These calculated values have been blurred a little, so none is exact.

Within approximate hybrid DFT (HSE06), the transition level above valence band (+2/0) for the lanthanum-aluminum pair (La_Sr–Al_Ti) in tetragonal TiSrO3 (I4/mcm) (remark: sensitive to the host's soft mode; the perfect host can distort, which the reference lacks) comes to about 0.5 eV.
For a system consisting of the Si0.5Ge0.5/Si(110) interface containing Na interstitials (0.6 × 10¹⁴ atoms per square centimeter) (remark: the alloy is an ordered stand-in), the approximate DFT (r2SCAN) segregation energy (from the interior of Si) is about -0.3 eV.
In approximate DFT (r2SCAN), the binding energy (positive if they attract) (Se_As(+1) + Se_As(+1) → Se_As–Se_As(+2)) associated with the selenium-selenium pair (Se_As–Se_As) in zincblende GaAs (F-43m) is about -0.5 eV.
Property: binding energy (positive if they attract) (B_Ga(0) + Si_As(-1) → B_Ga–Si_As(-1)); system: B on Ga's site next to Si on As's site in zinc-blende GaAs (F-43m) (remark: B_Ga–Si_As(-1) can rearrange into a lower defect); approximate hybrid DFT (HSE06) value: -0.13 eV.
Within approximate DFT (r2SCAN), the segregation energy (from the interior of In0.5Al0.5P) for B substituting for Al, Ga or In at the In0.5Al0.5P/In0.5Ga0.5P(001) interface (1.55 × 10¹⁴ atoms per square centimeter) comes to -0.08 eV.
The top of the highest hop in which the guest moves obtained with approximate hybrid DFT (HSE06) for vacancy-assisted diffusion of substitutional sulfur on nitrogen sites in wurtzite AlN (+2 charge state) (remark: The guest and the vacancy have formal charges of one sign, so they may repel, and be kept together only by the definition) is 3.55 eV.
If approximate DFT (r2SCAN) is used for vacancy-assisted diffusion of substitutional palladium on titanium sites in hcp Ti, the resulting upper bound on the migration barrier (in all three dimensions) is 1.00 eV.
With the approximate hybrid DFT (HSE06) functional, the binding energy (positive if they attract) (Fermi level at the conduction band's bottom) for the indium-fluorine pair (In_Sn–F_O) in cassiterite (SnO2) works out to 0.57 eV.
For reference, the approximate hybrid DFT (HSE06) binding energy (positive if they attract) (between neutral defects) for the calcium-calcium pair (Ca_Al–Ca_Al) in α-Al2O3 (R-3c) is 0.9 eV.
Property: binding energy (positive if they attract) (between neutral defects); system: the phosphorus-arsenic pair (P_Ge–As_Ge) in diamond-cubic Ge; approximate hybrid DFT (HSE06) value: about 0.39 eV.
With exchange and correlation described by approximate hybrid DFT (HSE06), the segregation energy (from the interior of In0.5Al0.5As) for the Si-on-Al or Si-on-In substitutional defect at the interface of In0.5Al0.5As on (001) InP (1.43 × 10¹⁴ atoms per square centimeter) is about -0.2 eV.
We consider Mo in W at 800 K, for which the approximate DFT (r2SCAN) free energy of segregation to grain boundaries is about -0.23 eV.
